Neural-network predictions for materials that may not exist

ML-HSE06 run on Lu₃Si₃CO₉ [P3c1] finished: estimated band gap = 2.78 eV
ML-r²SCAN with HSE06 band edges run on HfZr₃Si₂O₁₂ [C2], oxygen vacancy, in the growth that favours it most (remark: further charges may be stable) finished: formation energy for EF in the middle of the band gap = -0.41 eV
ML-HSE06 run on K5Er5Mg3Zn2Te15 [P-1] (remark: 4f levels left out) finished: estimated band gap = 2.03 eV
ML-r²SCAN+rVV10 run on amorphous 72HfO₂·16MgO·12WO₃ (remark: a learned potential made the glass) finished: elastic modulus (E) = 124 GPa
ML-r²SCAN run on Sr₁₀GeAs₂S₁₄ (11-2) surface [C2/m] finished: γ_surf = 0.41 J/m2
ML-r²SCAN run on YScTiF₃ [P3m1] finished: elastic shear modulus = 26.8 GPa
ML-r²SCAN run on Al₄B₂Te₉ [P2₁3] finished: average electron effective mass = 1.32 mₑ
ML-r²SCAN, quasi-harmonic to first order run on Y₃TaO₇ [P-1] finished: αV/3 at 300 K (r2SCAN) = 6.2 ppm/°C
an ML model of a learned potential run on amorphous 43.1Sc₂O₃·40.4Y₂O₃·16.5SiO₂ finished: specific mass = 4.34 g/cm^3
ML-BEEF-vdW, on RPBE's structures run on Zr₅Zn₆ (010) surface [Cmmm] finished: OH adsorption energy (BEEF-vdW) = -1.93 eV
ML-r²SCAN+rVV10 run on (CO₂)₂(SO₃) [P2₁] finished: estimated band gap = 5.08 eV
ML-r²SCAN+rVV10 with HSE06 band edges run on α-Zn₂SiO₄(21-31) on top of orthorhombic Si₂N₂O(110) finished: barrier height for holes going from Zn₂SiO₄ to Si₂N₂O = -0.79 eV